compound, functional, remark, electron barrier [eV]
BaPd(010)/neodymium oxide (0001) stack, ML-r²SCAN+rVV10 with HSE06 band edges, this method failed a lab check; 4f levels left out, 1.03